Properties predicted by machine learning for real and hypothetical materials (not calculations)

Formula	Symmetry	System	Functional	Remark	Result
Mo₂TaC₂	I4mm	-	ML-r²SCAN, quasi-harmonic to first order	-	r2SCAN-calculated average linear thermal expansivity at T = 300 K 5.2 ppm/°C
Zr₄Gd₈S₁₅O₅	C2/c	-	ML-GGA-PBEsol	-	optical permittivity ε_opt 8.0
InAlAs (87.5% In)/InAlAs (62.5% In) interface, pseudomorphic on InP(001)	-	-	ML-HSE06 + spin-orbit coupling	this method failed a lab check	CBO (second layer − the first layer) 0.35 eV
CeLa₂BaO₆	P2₁/c	-	ML-r²SCAN	without LO-TO splitting	highest Γ-point phonon frequency 592 cm⁻¹
Sn₃PdRh₅	P6₃/mcm	(112̄2) slab	ML-r²SCAN+rVV10	-	work function 4.66 eV
Ca₂N/1L-SnO	-	-	ML-r²SCAN+rVV10	-	work of separation without relaxation 1.30 J m-2
AgInSi2P4	I-4	(103) surface	ML-r²SCAN	-	surface energy 0.89 J m-2
a-Zr-B-Y-Fe (18 at.% B, 17 at.% Y and 11 at.% Fe, balance Zr)	-	-	ML-r²SCAN	a learned potential made the glass; the modulus is about 15% above a fully relaxed glass's	Young's modulus 70 GPa
MgCd3Te4	Amm2	Er on Mg's site	ML-HSE	further charges may be stable; 4f levels left out	transition level ε(0/+) measured from the VBM 1.92 eV
In₃Au₂	P3̄m1	-	ML-r²SCAN	-	E_form -0.22 eV/atom
Hf₂Si(101) on a Cu₂ZnGeSe₄(103) substrate	-	-	ML-r²SCAN+rVV10	this method failed a lab check	ideal work of separation (W_sep) 2.53 J m-2
P63/mmc Tm(0001) on R-3m B6P(01-12)	-	-	ML-r²SCAN+rVV10 with HSE06 band edges	this method failed a lab check; 4f levels left out	Schottky barrier height for electrons 1.13 eV